Every entry in this file is a machine-learned estimate of what the listed functional would return, not a calculated or measured result. Some random noise has been added.

Q: What is the ML-r²SCAN+rVV10 relaxed work of separation (impurity left on the energetically preferred surface) for a film of Ag(111) on Hf-terminated HfB₂(0001) with 3.4 atoms of F per square nanometre at the interface (remark: this method has passed no lab check, and failed one on pairs that react)? A: 2.25 J/m2.
In ML-HSE06, the binding energy (positive if they attract) (between neutral defects) associated with Cd on Si's site next to interstitial H in zinc-blende SiGe (F-43m, an ordered alloy) is 1.86 eV.
Checked the ML-r2SCAN segregation energy (minimum dopant energy over interface sites minus its energy within the semiconductor) for a substitutional Mg atom sitting between the ZrVSi film and the Si(100) surface (remark: an idealized interface) and got -1.8 eV.
Checked the ML-r2SCAN work of separation (relaxed, with the impurity staying on whichever surface gives the lower energy) for Ni(001) on β-gallia-structured Ga₂O₃(010) with a sheet density of 5.8e14 H atoms per cm² where the two meet (remark: not checked against measurements) and got 1.7 J/m2.
Going by ML-HSE06, the binding energy (neutral pair relative to its separate neutral parts, positive if bound) for an added Cu atom on top of the layer directly beside the Nb-on-W substitution in WSe₂ monolayer should be 1.80 eV.
This section concerns the Au(111)/corundum-structured Ga₂O₃(112̄0) interface with 1/4 ML of O (remark: this method failed a lab check: a work of adhesion's change between two substrates), whose relaxed interfacial work of separation in ML-r²SCAN+rVV10 is 1.3 J/m2.
Within the ML-r2SCAN approximation, the best-site segregation energy for substitutional Te on the Si site located at the Si(111)/ErAu boundary (remark: an idealized interface) takes the value -2.1 eV.
If you need the binding energy (positive if they attract) (between neutral defects) for a defect pair of the lithium interstitial and the chromium interstitial in ceria (CeO2) (Fm-3m), ML-HSE06 gives about 0.8 eV.
